{"compound": "Pd4RhMg2In", "space_group": "P3m1", "method": "ML-r2SCAN meta-GGA", "absorption of a small sphere in water (400 to 700 nm) [μm²/μm³]": 21.1}
{"compound": "Ca3Co2Ge4", "space_group": "C2/m", "method": "ML-r2SCAN meta-GGA", "absorption of a small sphere in water (400 to 700 nm) [μm²/μm³]": 15.9}
{"compound": "NiPdZn2", "space_group": "P4/mmm", "method": "ML-r2SCAN meta-GGA", "absorption of a small sphere in water (400 to 700 nm) [μm²/μm³]": 22.3}
{"compound": "La2Ca2Sb", "space_group": "P4/mbm", "method": "ML-r2SCAN+rVV10", "absorption of a small sphere in water (400 to 700 nm) [μm²/μm³]": 23.8}
{"compound": "ordered CaPd2In0.5Al0.5", "space_group": "P-3m1", "method": "ML-r2SCAN meta-GGA", "absorption of a small sphere in water (400 to 700 nm) [μm²/μm³]": 34.8}
{"compound": "Pt7Ge", "space_group": "Fm-3m", "method": "ML-r2SCAN meta-GGA", "absorption of a small sphere in water (400 to 700 nm) [μm²/μm³]": 12.7}
{"compound": "Sr2MgCuZn2", "space_group": "Ibam", "method": "ML-r2SCAN meta-GGA", "absorption of a small sphere in water (400 to 700 nm) [μm²/μm³]": 28.8}
{"compound": "CaPt2Mg", "space_group": "P63/mmc", "method": "ML-r2SCAN meta-GGA", "absorption of a small sphere in water (400 to 700 nm) [μm²/μm³]": 21.9}
{"compound": "Sr3In4Ag18Sn2", "space_group": "P-4m2", "method": "ML-r2SCAN meta-GGA", "absorption of a small sphere in water (400 to 700 nm) [μm²/μm³]": 25.4}
{"compound": "Hf6Co5Ir", "space_group": "Immm", "method": "ML-r2SCAN meta-GGA", "absorption of a small sphere in water (400 to 700 nm) [μm²/μm³]": 10.2}
{"compound": "V4Mo5Pt2N6", "space_group": "Cmmm", "method": "ML-r2SCAN meta-GGA", "absorption of a small sphere in water (400 to 700 nm) [μm²/μm³]": 12.4}
{"compound": "Ta3Nb2Au2", "space_group": "P-1", "method": "ML-r2SCAN meta-GGA", "absorption of a small sphere in water (400 to 700 nm) [μm²/μm³]": 13.8}
{"compound": "Sr2Ag4In3Sb", "space_group": "C2", "method": "ML-r2SCAN meta-GGA", "absorption of a small sphere in water (400 to 700 nm) [μm²/μm³]": 23.4}
{"compound": "Ca2GdAl11Pd2", "space_group": "C2/m", "method": "ML-r2SCAN meta-GGA", "absorption of a small sphere in water (400 to 700 nm) [μm²/μm³]": 11.7}
{"compound": "Ti4FeAg24Ge3", "space_group": "R-3", "method": "ML-r2SCAN meta-GGA", "absorption of a small sphere in water (400 to 700 nm) [μm²/μm³]": 16.7}
{"compound": "Sn4Sb2Se", "space_group": "R-3m", "method": "ML-r2SCAN+rVV10", "absorption of a small sphere in water (400 to 700 nm) [μm²/μm³]": 8.16}